Crystal & Space group & System & Theory & Remark & Defect formation energy E_f (EF at midgap, most favorable chemical potentials) [eV] \\
\hline
tetragonal Sc2Si2O7 & P43212, No. 96 & interstitial hydrogen & an ML model of the study of a defect (r2SCAN, against HSE06's band edges) & further charges may be stable & 1.2 \\